The following values are all machine-learning estimates of the named functional's results, rather than calculations or measurements. Some random noise has been added.

The complex binding energy (sum of the two neutral formation energies minus that of the neutral pair) that surrogate HSE06 assigns to an extra S atom between lattice sites and substitutional Fe on the Si site side by side in SiGe, ordered as zinc blende (the real alloy is random) is 1.02 eV.
For one F atom in an interstitial position with one Ru atom in an interstitial position as its nearest neighbour in SiGe, ordered as zinc blende (the real alloy is random), the neutral binding energy (referenced to the two isolated neutral defects, positive if pairing is favoured) expected from surrogate HSE06 is 0.87 eV.
For the O_Si substitutional defect and one Fe atom in place of a host Ge atom side by side in SiGe, ordered as zinc blende (the real alloy is random), surrogate HSE06 gives the complex binding energy (sum of the two neutral formation energies minus that of the neutral pair) as 2.1 eV.
Based on surrogate HSE06, the pair stabilization energy (energy saved by combining two neutral defects into a neutral complex) for C occupying one Ge site in the first coordination shell of Mo occupying one Ge site in Ge is estimated at 0.85 eV.
Note that the surrogate HSE06 neutral-state binding energy for the 1NN complex of Zr at a site normally held by Ge with a single Al interstitial in germanium is about 2.9 eV.
We consider Zr substituting for Si and Pd occupying one Si site in adjacent positions in the SiGe, ordered as zinc blende (the real alloy is random) lattice, for which the surrogate HSE06 neutral-pair binding energy (positive when the pair is more stable than its separate neutral parts) is 1.14 eV.
If surrogate HSE06 is used for a defect pair in Si with substitutional Ni on the Si site next to Na at a site normally held by Si, the resulting binding energy (neutral pair relative to its separate neutral parts, positive if bound) is 1.57 eV.
For one Zr atom in an interstitial position immediately neighbouring the O-on-Si substitution in SiGe, the pair dissociation energy (energy needed to split the neutral pair into isolated neutral defects) at the surrogate HSE06 level of theory is 2.99 eV.
[surrogate HSE06] The vacancy-dopant cluster binding energy (amount by which the neutral cluster lies below all its isolated neutral parts) for a monovacancy with two Se and two In substituted in its first shell in silicon is 8.1 eV.
Note on the Au interstitial in the first coordination shell of the P_Si substitutional defect in SiGe (F-43m): defect binding energy (pair and separate parts all uncharged, positive means bound) with surrogate HSE06 is about 0.74 eV.
The complex binding energy (sum of the two neutral formation energies minus that of the neutral pair) for SiGe, ordered as zinc blende (the real alloy is random) containing interstitial N and Sc on the Ge sublattice as nearest neighbours, according to surrogate HSE06, is 2.4 eV.
With surrogate HSE06, the pair binding energy (neutral charge states, negative if unbound) for a complex of the Fe-on-Ge substitution and one Ru atom in an interstitial position at nearest-neighbour separation in Ge is 2.0 eV.
The surrogate HSE06 result for the binding energy (separated minus paired, all defects neutral) of the nearest-neighbour pair of Co at a site normally held by Si and one H atom in an interstitial position in Si (Fd-3m) is about 2.46 eV.
The surrogate HSE06 prediction for the attachment energy (one extra neutral interstitial joining a neutral cluster, positive if bound) of the defect in silicon made by adding the Fe interstitial to a cluster of two Al substituted next to a vacancy is about 2.3 eV.
The table lists the surrogate HSE06 binding energy (energy released when two neutral defects form a neutral pair) for Ru at an interstitial site paired with one Re atom in place of a host Si atom at nearest-neighbour distance in SiGe as about 1.81 eV.
